Estimates from a network trained on simulations for real and hypothetical materials (not simulated directly).

CuZn(110)/B-terminated aluminium diboride-type MgB₂(0001) interface; ML-r2SCAN+rVV10 (remark: this method failed a lab check); ideal work of separation (W_sep): 3.7 J m⁻²
Rh(001) on YAlO3(010) (orthorhombic perovskite structure); ML-r2SCAN+rVV10 (remark: this method failed a lab check); ideal work of separation (W_sep): 2.3 J m⁻²
Zr(0001)/wurtzite-type BeO(101̄0) interface; ML-r2SCAN+rVV10 (remark: this method failed a lab check); ideal work of separation (W_sep): 1.3 J m⁻²
Pd(001)/anti-anatase-type Mo₂N(101) interface; ML-r2SCAN+rVV10 (remark: this method failed a lab check); ideal work of separation (W_sep): 3.7 J m⁻²